Estimates for ideal, clean interfaces

Formula  Theory  Remark  Result
aluminum(110)/platinum(100)  ML-predicted r2SCAN+rVV10  -  work of separation (WoS) 4.8 J m-2
Pd3Sn(100)/Bi2TeO5(100)  ML-predicted r2SCAN+rVV10  this method failed a lab check: work of separation  work of separation (WoS) 1.12 J m-2
tantalum(110)/Cu2HgSiS4(010)  ML-predicted r2SCAN+rVV10  this method failed a lab check: work of separation  work of separation (WoS) 2.68 J m-2
R-3m As(0001) on R-3 NiTiO3(0001)  ML-predicted r2SCAN+rVV10  this method failed a lab check: work of separation  work of separation (WoS) 0.68 J m-2
Pd7Se2(001)/potassium(110)  ML-predicted r2SCAN+rVV10  -  work of separation (WoS) 1.52 J m-2
PdCu3(110)/ruthenium aluminide (110)  ML-predicted r2SCAN+rVV10  -  work of separation (WoS) 3.53 J m-2
Fm-3m HgF2(100) on Cmce BaB2Se6(001)  ML-predicted r2SCAN+rVV10  -  work of separation (WoS) 0.62 J m-2
ditantalum nitride (10-10)/Ca3Ti2O7(110)  ML-predicted r2SCAN+rVV10  this method failed a lab check: work of separation  work of separation (WoS) 2.47 J m-2
Ag3Sn(001)/Ti3Ge(110)  ML-predicted r2SCAN+rVV10  -  work of separation (WoS) 2.3 J m-2
RuAl(110) on Li3PO4(010) (lithiophosphate structure)  ML-predicted r2SCAN+rVV10  this method failed a lab check: a work of adhesion's change between two substrates  interfacial cleavage energy 0.79 J m-2
SrPd5(0001)/CuNbO3(021)  ML-predicted r2SCAN+rVV10  this method failed a lab check: work of separation  work of separation (WoS) 1.46 J m-2
R-3m Bi4Se3(0001) on F-43m ZnTe(111)B  ML-predicted r2SCAN+rVV10  this method failed a lab check: work of separation  work of separation (WoS) 0.4 J m-2
I4/mcm TiSb2(101) on Pm-3m Na3OCl(100)  ML-predicted r2SCAN+rVV10  this method failed a lab check: work of separation  work of separation (WoS) 1.38 J m-2
divanadium carbide (010)/Ti6O(0001)  ML-predicted r2SCAN+rVV10  -  work of separation (WoS) 5.06 J m-2
Cmc21 Ge2ON2(110) on C2/c Y2MoO6(010)  ML-predicted r2SCAN+rVV10  -  work of separation (WoS) 1.87 J m-2
palladium silicide (0001)/tantalum nitride (10-11) (P-6m2)  ML-predicted r2SCAN+rVV10  -  work of separation (WoS) 3.83 J m-2